A fitted model's guesses for real and hypothetical materials (not calculations).

compound, symmetry, theory, estimated electronic band gap [eV]
Sr5AlSi2, I4/mcm, ML-DFT-r2SCAN, 0.00
YbMgZn5Au2, C2, ML-DFT-r2SCAN, 0.00